According to ML-r2SCAN+rVV10, orthorhombic Ca2ZnSbAs (No. 36) has an energy of formation of -1.07 eV/atom.

At the ML-r2SCAN+U+rVV10 level, orthorhombic MgS2O3 (No. 62) shows a predicted band gap of 4.20 eV.

According to ML-r2SCAN+rVV10, rhombohedral ZrTa9H5BrO8 (No. 166) has an energy of formation of -1.69 eV/atom.

At the ML-r2SCAN meta-GGA level, amorphous Ni–P–N (64 at.% Ni, 19 at.% P and 17 at.% N) (remark: a learned potential made the glass) shows a density of 6.98 g/cm³.

At the ML-r2SCAN meta-GGA level, a crystalline Ta3Ni electrode on HfO2, interfacial oxygen 4.5 nm⁻² (remark: a learned potential made the glass) shows a unrelaxed work of separation of 3.39 J/m².

According to ML-r2SCAN meta-GGA, orthorhombic BaPt3GeP (No. 63) has a predicted band gap of 0.00 eV.

At the ML-HSE06 hybrid DFT level, Na2SrPbO3 (P-1) shows a predicted band gap of 3.35 eV.

At the ML-r2SCAN meta-GGA level, Rh solute in Mo at 750 K shows a free energy of segregation to grain boundaries of -1.23 eV.

According to ML-r2SCAN+rVV10 with HSE06 band edges, the Ti2CCl2–1L WSSe (S side down) interface (remark: this method failed a lab check) has an electron barrier of 0.72 eV.

According to ML-r2SCAN meta-GGA, an isolated Mo solute atom in cubic elemental iron (No. 225) has a heat of solution from its element of 0.43 eV.

According to ML-HSE06 hybrid DFT, Si4ON4 (P21/c) has an electronic permittivity of 3.79.

According to ML-r2SCAN meta-GGA, K3Cr11S18 (C2/m) has a bulk modulus of 59 GPa.

According to ML-r2SCAN with HSE06 band edges, RhPb on Ga2AsP(001) (remark: this method failed a lab check) has an electron barrier of 1.23 eV.

At the ML-r2SCAN+D3 level, amorphous Ge–Te–Se (46 at.% Ge, 28 at.% Te and 26 at.% Se) (remark: a learned potential made the glass) shows a predicted gap without tail states of 1.17 eV.

According to ML-HSE06 with spin-orbit coupling where it matters, averaged at 300 K, over all directions, monoclinic CaBi2ZrS6 (No. 5) has a mean hole mass in HSE06 of 0.74 mₑ.

At the ML-r2SCAN meta-GGA level, FeGa2Sn (C2221) shows a predicted band gap of 0.00 eV.

At the ML-HSE06 + spin-orbit coupling level, GaAs0.0625P0.9375/In0.5625Al0.4375P on GaP(001) (remark: this method failed a lab check) shows a hole barrier from the first layer into the second of 0.07 eV.

According to ML-r2SCAN with hybrid band edges, Ca0.7Sc0.3O1.15 on GaN (remark: a learned potential made the glass; this method failed a lab check) has an electron barrier of 1.36 eV.

According to ML-HSE06 + spin-orbit coupling, Al0.375Ga0.625As/In0.125Al0.4375Ga0.4375P on GaAs(001) (remark: this method failed a lab check) has an electron barrier from the first layer into the second of -0.32 eV.

At the ML model of the study of adsorption in HSE06+D4 (starting from r2SCAN+rVV10's structures) level, the (11-20) surface plane of trigonal Zn3Cu2 (No. 164) shows an adsorption energy of O by HSE06+D4 of 0.24 eV.

According to an ML model of a dielectric-dependent hybrid + spin-orbit coupling, the LaLuxY1−xO3 (x = 0.75)/LaScO3 interface, coherently strained to (001)-oriented BaHf0.25Sn0.75O3 (remark: this method failed a lab check) has a hole barrier from the first layer into the second of 0.31 eV.

At the ML-r2SCAN+rVV10 level, Sn(100) on HfN(001) (rock salt structure) (remark: this method failed a lab check) shows a work of separation of 1.79 J/m².

At the ML-r2SCAN+rVV10 with HSE06 band edges level, trigonal CaCd2As2(0001) covered by GaSe(0001) (P-6m2) shows a valence offset (film less substrate) of -1.47 eV.

According to ML-r2SCAN meta-GGA, amorphous Zn37In29Si26Ba8 oxide (remark: a learned potential made the glass) has a static dielectric constant of 11.4.